Estimates, from a fitted model

# ML-estimated heat of formation [eV/atom]; ML-estimated Debye temperature [K]; ML-estimated melting point [kelvins]; ML-estimated thermal conductivity [W/(m K)]; ML-estimated compression modulus [GPa]
La2SeCl4 is -2.7, 232, 1213, 1.1, 45.6
Li3BSb2 is -0.34, 251, 921, 3.9, 27.7
Cd3S4 is -0.60, 223, 1117, 1.6, 53
monoclinic Ho2Te3S12 (space group P21/c) is -0.65, 204, 874, 1.0, 25.1
AgH2ClO is -0.8, 197, 503, 0.8, 29.0
Rb2AgLaCl6 is -2.1, 162, 858, 0.46, 23.1
Au0.93Ru0.07 is 0.09, 161, 1203, 59, 167
SbF5 (space group C2/m) is -2.3, 230, 379, 2.6, 14.7
NbW2 is 0.00, 337, 3091, 67, 281
SiCr2O4F2 is -2.8, 638, 1786, 5.7, 132
Cr2SnO4 is -2.1, 409, 1777, 3.6, 129
Fe3F4 is -2.2, 386, 1182, 3.0, 92
Nb2O is -1.4, 454, 2175, 25, 231
Li5Ga3 is -0.27, 386, 905, 47, 38.1
cubic indium dibromide (space group Fd-3m) is -0.9, 108, 536, 1.0, 11.9
AsBrO is -0.9, 171, 471, 1.8, 15.7